A fitted model's guesses (not first-principles results)

Q: What does ML-r2SCAN give for a neutral Nb-site vacancy in Nb3BMo3Os9 (Pc) (Nb-rich limit)?
A: The ΔEf is 3.5 eV.

Task: estimate the ML-PBEsol + spin-orbit coupling result for MgFe3Ge3SbS4 (R3m).
Answer: bulk resistivity at room temperature 98 uOhm cm

Q: What does ML-r²SCAN+rVV10 give for a film of Au (111) on Ta-ended 211 MAX-type Ta2AlC (0001) (remark: this method failed a lab check)?
A: The W_sep is 4.3 J m-2.

Q: What does ML-r²SCAN+rVV10 give for amorphous Si77Al12B11 oxynitride with 46% N (remark: a learned potential made the glass)?
A: The energy of formation is -2.0 eV atom⁻¹.

Task: estimate the ML-r2SCAN result for Rb2Zr(IO3)6 (R-3).
Answer: valence-band hole effective mass 5 m0

Q: What does ML-r²SCAN+rVV10 give for a two-layer InBr slab (remark: this method failed a lab check)?
A: The work of separation W_sep is 0.33 J m-2.

Task: estimate the ML-r²SCAN+rVV10 result for Na3Rh2Br9 (P63/mmc) (300 K).
Answer: lattice contribution to thermal conductivity in the isotopically pure limit 0.6 W/m·K

Q: What does ML-HSE06 give for the (0 1 0) surface of Mn2NbO3(PO4) (Cm) (from the bulk band edges)?
A: The ionization energy is 6.3 eV.

Task: estimate the ML model of a learned potential result for amorphous As35Si25Te40.
Answer: ρ_mass 4.5 g/cm3

Task: estimate the ML-r2SCAN result for Ba2CaF6 (Immm).
Answer: G 27 GPa

Q: What does ML-HSE06 give for Cl on O's site in AgAlO2 (Pna21) (remark: further charges may be stable)?
A: The (1+/0) charge transition level above the VBM is 2.4 eV.

Task: estimate the ML-HSE06 result for a substitutional Li impurity at the Ca site in CaMg2As2 (P-3m1) (remark: further charges may be stable).
Answer: (0/1-) charge transition level above the VBM 0.0 eV

Task: estimate the ML-r2SCAN result for Sr3Ti2O7 (Cmc21).
Answer: compression modulus 140 GPa

Q: What does ML-HSE06 give for ZnCoS2 (Pmc21)?
A: The clamped-ion dielectric permittivity ε(∞) is 5.9.

Q: What does ML-r²SCAN and HSE06 give for Y4SnOS6 (P63mc)?
A: The clamped-ion dielectric permittivity ε(∞) is 7.0.

Q: What does ML-r2SCAN give for Sr2CuAg2Sn4Pd10 (P-6m2)?
A: The predicted band-gap energy is 0.0 eV.

Q: What does ML-r²SCAN+rVV10 with HSE06 band edges give for Pm-3m SrMnO3(111) on Fm-3m CaS(100), fit 2?
A: The Ev(film) - Ev(substrate) is -0.9 eV.

Task: estimate the ML-r²SCAN+rVV10 result for the Cu (110)/monolayer WSi2N4 junction.
Answer: ideal work of separation (unrelaxed) 0.5 J m-2

Q: What does an ML model of a learned potential give for Si0.66Al0.34O1.242N0.392 glass?
A: The ρ_mass is 2.6 g/cm3.

Task: estimate the ML-r2SCAN result for Sc2Ge2O7 (scandium pyrogermanate) (C2/m).
Answer: G 61 GPa

Q: What does ML-r2SCAN give for the HfAl3–O-terminated diamond (100) interface?
A: The interfacial energy per unit area (γ_int) is -3.6 J m-2.

Task: estimate the ML-r2SCAN result for BaCd2TeS6 (P21/c).
Answer: compression modulus 41 GPa

Q: What does ML-r2SCAN give for Si36As25Te15Se24 glass (at.%) (remark: a learned potential made the glass)?
A: The static relative permittivity is 10.

Q: What does ML-r²SCAN+rVV10 give for rhombohedral Ba2PCl (10-14) with a monoclinic XeF3 (010) overlayer (remark: this method failed a lab check)?
A: The W_sep is 2.7 J m-2.